Surrogate-model predictions

## Ti$_5$Si$_3$ (10$\bar{1}$0) covered by MnBi (10$\bar{1}$0)
estimated r2SCAN+rVV10 results
separation work: 2.36 J m-2

## Ag$_2$F (10$\bar{1}$0) covered by HfGe$_2$ (010)
estimated r2SCAN+rVV10 results
separation work: 2.43 J m-2

## Ca$_4$P$_2$O (001) covered by RbCl (110)
estimated r2SCAN+rVV10 results
separation work: 0.41 J m-2

## AuZn (100) covered by Ga (100)
estimated r2SCAN+rVV10 results
separation work: 1.86 J m-2